Calculated results with some random noise added

Q: What does approximate HSE06 give for the first-neighbour pair formed by one Sn atom in place of a host Si atom and C substituting for Si in silicon?
A: The binding energy of the 0 complex is -0.05 eV.

Task: estimate the approximate HSE06 result for a nearest-neighbor pair of an O_i interstitial and an O interstitial in Hf0.5Zr0.5O2 in hafnia's polar orthorhombic form, with Hf and Zr in alternate (001) planes.
Answer: binding energy in the neutral charge state -0.02 eV

Task: estimate the approximate HSE06 result for Mg in place of one B atom next to a vacancy on the B site in cubic BN (remark: Mg_B–v_B can rearrange into a lower defect).
Answer: ε(-1/-2) referenced to the valence band edge 2.72 eV

Task: estimate the approximate HSE06 result for substitutional Ge on the Al site immediately neighbouring a single Ti atom replacing Al in α-Al2O3.
Answer: binding energy for Ge_Al(-1) + Ti_Al(0) → Ge_Al–Ti_Al(-1) 0.24 eV

Q: What does approximate r2SCAN give for Te_Si + V_Si complex in the 0 charge state in SiC (3C) (remark: r2SCAN's barrier changed by +0.47 eV from the smaller supercell to the larger, so it may not be converged in the cell's size; The program warned of excitonic_instability at the lowest form or on the highest hop, so an electronic state may not be the lowest; At the highest saddle the closed shell isn't the lowest electronic state)?
A: The hopping barrier for long-range diffusion (in all three dimensions) is 5.53 eV.

Q: What does approximate HSE06 give for substitutional N on the O sublattice in HfSiO4 [I41/amd]?
A: The +2/+1 level, VBM-referenced is 1.82 eV.

Q: What does approximate HSE06 give for the nearest-neighbour configuration of interstitial Cu and the Y-on-Hf substitution in monoclinic HfO2?
A: The equilibrium binding energy at mid-gap is 0.43 eV.

Q: What does approximate HSE06 give for the F_O–V_O complex with charge +3 in bixbyite Y2O3 (remark: The guest and the vacancy have formal charges of one sign, so they may repel, and be kept together only by the definition)?
A: The migration enthalpy (in all three dimensions) is 1.28 eV.

Q: What does approximate HSE06 give for substitutional P on the Si sublattice in low quartz (SiO2)?
A: The +1/-1 thermodynamic level (from VBM) is 5.52 eV.

Task: estimate the approximate HSE06 result for Ar interstitial [0] in orthorhombic YF3 (remark: In r2SCAN another form that isn't compact lies up to 0.2 eV below the one that the barrier counts from).
Answer: kinetic barrier to long-range diffusion (along [0 1 0]) 0.74 eV

Task: estimate the approximate HSE06 result for one Ge atom in place of a host Zr atom with the Mg_Zr substitutional defect as its nearest neighbour in monoclinic ZrO2 (remark: the host may rearrange around Ge_Zr–Mg_Zr(0)).
Answer: binding energy for all-neutral constituents 0.87 eV

Q: What does approximate HSE06 give for Be on In's site next to Be on In's site in zinc-blende InP (remark: the host may rearrange around Be_In–Be_In(0))?
A: The complex binding energy with E_F at the valence band's top is 0.31 eV.

Task: estimate the approximate HSE06 result for As on the Te site paired with a Te vacancy, q = +1 in zinc-blende ZnTe.
Answer: migration barrier (in all three dimensions) 2.21 eV

Q: What does approximate HSE06 give for a vacancy on the Ga site beside an Al atom occupying a Ga site in InGaZnO4 [P2/m] (an ordered alloy) (remark: the host may rearrange around Al_Ga–v_Ga(0); Al_Ga–v_Ga can rearrange into a lower defect; the host may rearrange around v_Ga(0); v_Ga can rearrange into a lower defect)?
A: The binding energy (positive if they attract) (between neutral defects) is 1.05 eV.

Q: What does approximate HSE06 give for a nearest-neighbor pair of an Al_Si substitution and substitutional Al on the Si sublattice in orthorhombic Si2N2O?
A: The transition level above valence band (0/-1) is 0.6 eV.

Task: estimate the approximate HSE06 result for the nearest-neighbour pair of substitutional As on the B site and C at a site normally held by As in zinc-blende BAs (remark: As_B–C_As can rearrange into a lower defect).
Answer: complex binding energy with E_F at the conduction band's bottom 1.27 eV

Task: estimate the approximate HSE06 result for Mg replacing an Al atom paired with O in place of one N atom in wurtzite AlN [P63mc].
Answer: ε(+1/0) referenced to the valence band edge 0.65 eV

Q: What does approximate HSE06 give for a complex of a P atom occupying a S site and the Mo vacancy in bulk 2H-MoS2 (remark: P_S–v_Mo(+1) can rearrange into a lower defect; P_S–v_Mo(0) can rearrange into a lower defect; P_S–v_Mo can rearrange into a lower defect; at or just beyond a band edge in HSE06)?
A: The energy of the +1/0 transition above the valence band top is 0.17 eV.

Task: estimate the approximate r2SCAN result for As substituting P and migrating via a P vacancy in the -1 charge state in GaP (zinc-blende).
Answer: migration barrier (in all three dimensions) 2.67 eV

Q: What does approximate HSE06 give for In on the Ge sublattice paired with As occupying one Ge site at nearest-neighbour distance in germanium?
A: The binding energy with the Fermi level at the conduction band's bottom is 0.81 eV.

Q: What does approximate HSE06 give for arsenic replacing a germanium atom next to a fluorine atom occupying an oxygen site in tetragonal GeO2?
A: The binding energy (positive if they attract) (As_Ge(-1) + F_O(+1) → As_Ge–F_O(0)) is 1.13 eV.

Q: What does approximate HSE06 give for C on N's site next to Hf on Si's site in β-Si3N4 [P63/m]?
A: The binding energy of the pair in charge state 0 is -0.86 eV.

Q: What does approximate HSE06 give for the Si-on-Ga substitution directly beside one Si atom in place of a host As atom in zinc-blende GaAs?
A: The binding energy (Fermi level at the valence band's top) is 0.5 eV.

Task: estimate the approximate HSE06 result for the P-on-C substitution directly beside Al substituting for C in diamond.
Answer: complex binding energy, Al_C(-1) + P_C(+1) → Al_C–P_C(0) -0.61 eV

Q: What does approximate HSE06 give for a nearest-neighbor pair of a vacant In site and Mo replacing an In atom in cubic In2O3 (remark: the host may rearrange around Mo_In–v_In(+3); v_In(+2) can rearrange into a lower defect; the host may rearrange around v_In(+2))?
A: The binding energy when E_F lies at the host's own trapped hole's level is 0 eV.

Task: estimate the approximate HSE06 result for a missing La atom beside a Sr_La substitution in hexagonal La2O3 (remark: the host may rearrange around Sr_La–v_La(-2); the host may rearrange around v_La(-1)).
Answer: binding energy (positive if they attract) (Sr_La(-1) + v_La(-1) → Sr_La–v_La(-2)) 0 eV

Q: What does approximate HSE06 give for an extra O atom between lattice sites directly beside a single Al atom replacing Ga in β-Ga2O3 [C2/m]?
A: The E(0/-2) − E_VBM is 3.31 eV.

Q: What does approximate HSE06 give for Ca substituting for La next to substitutional Hf on the Al sublattice in rhombohedral LaAlO3?
A: The binding energy at E_F = the conduction band's bottom is 0.35 eV.

Task: estimate the approximate HSE06 result for Mn on Ga's site next to a vacancy of Ga in wurtzite GaN [P63mc].
Answer: ε(-1/-2) − E_V 2.03 eV